ML estimates for materials that may not exist.

ML-r2SCAN+D3 run on amorphous Ge–Sb–S (45 at.% Ge, 12 at.% Sb and 43 at.% S) (remark: a learned potential made the glass) finished: estimated gap without tail states = 1.38 eV